Properties predicted by machine learning for possibly hypothetical materials (not calculations):

Formula; Space group; Method; Remark; Maximum zone-center phonon frequency (no LO-TO splitting) [cm-1]
Ta2ZnN4; Pmn21; ML-r2SCAN meta-GGA; without LO-TO splitting; 855
SnCdCu2Se2S2; Fmm2; ML-r²SCAN+rVV10; without LO-TO splitting; 316
C8H16Ba2O14; P-1; ML-r2SCAN meta-GGA; without LO-TO splitting; 3595
SeCoS3; Pna21; ML-r²SCAN+U; without LO-TO splitting; 414